crystal, theory, remark, separation work [J m⁻²]
Ibam Ba2ZnSb2(010) with a Fm-3m Co2FeAl(110) overlayer, ML-r2SCAN+rVV10, this method failed a lab check, 1.33